Estimates, from a fitted model

Columns: ML-estimated Debye temperature [kelvin]; ML-estimated volume per atom V₀ [Å³/atom]; ML-estimated thermal conductivity [W/(m K)]
ErMgCu4 (F-43m) = 292 15.5 41
LaCo4Ge12 = 376 16.4 10
ZrNi4As2 = 369 13.3 7.2
SmGa7IO15 = 462 11.8 2.7
Hf3GdO (Cmcm) = 243 19.5 11
Nb3.38As0.62 = 345 17.5 10
Cr5CoC2 = 604 9.9 6.5
TbNi2Bi = 218 18.1 11